All values below are estimates from a machine-learned model of what the named method would give, not calculations or measurements. Some random noise has been added.

The ML-HSE06 prediction for the defect-pair binding energy of S occupying one C site adjacent to As substituting for Si in 3C-SiC (remark: all defects neutral) is 0.79 eV.
System: bixbyite In2O3 containing one Au atom in place of a host In atom and a single B interstitial as nearest neighbours; functional: ML-HSE06; binding energy (cost of moving the two defects far apart, all species neutral): about 2.7 eV.
System: the Sc_i defect in the first coordination shell of N at a site normally held by Te in ZnTe (remark: all defects neutral); functional: ML-HSE06; defect-defect binding energy: 2.81 eV.
Going by ML-HSE06, the pair dissociation energy (energy needed to split the neutral pair into isolated neutral defects) for the Si_Ge substitutional defect as a nearest neighbour of the Zr interstitial in quartz-type GeO2 should be about 1.0 eV.
Within ML-HSE06, the defect-pair binding energy (all species neutral, positive for attraction) for a defect pair in anatase TiO2 with Sn occupying one Ti site next to substitutional As on the O site comes to 0.02 eV.
At the ML-HSE06 level, the neutral-state binding energy for the first-neighbour pair formed by the Si_O substitutional defect and Br substituting for O in anatase TiO2 is 0.1 eV.
Result for a defect pair in bixbyite In2O3 with one Fe atom in place of a host In atom next to vanadium substituting for In, ML-HSE06 level, defect-pair binding energy (all species neutral, positive for attraction): 0.26 eV.
In this work, the pair binding strength (energy by which the neutral pair lies below its separate neutral constituents) for the 1NN complex of the Ru interstitial with one Y atom in place of a host B atom in BAs (F-43m) at the ML-HSE06 level is 2.19 eV.
Question: For the nearest-neighbour pair of a single As atom replacing S and the O-on-S substitution in zinc-blende ZnS, what is the binding energy (energy released when two neutral defects form a neutral pair) in ML-HSE06? Answer: about 0.32 eV.
The entry for Bi on the N sublattice and an empty N lattice site in adjacent positions in the β-Si3N4 lattice records the ML-HSE06 pair binding energy (neutral charge states, negative if unbound) as 1.7 eV.
At the ML-HSE06 level, the defect binding energy (pair and separate parts all uncharged, positive means bound) for substitutional Cl on the S site paired with Zr occupying one Mo site at nearest-neighbour distance in monolayer MoS2 is 2.3 eV.
Note on the first-neighbour pair formed by O at a site normally held by As and the Bi-on-Ga substitution in zinc-blende GaAs: pair binding strength (energy by which the neutral pair lies below its separate neutral constituents) with ML-HSE06 is 2.3 eV.
If you need the binding energy (cost of moving the two defects far apart, all species neutral) for the V_O defect paired with an interstitial Cu atom at nearest-neighbour distance in SnO, ML-HSE06 gives 0.8 eV.
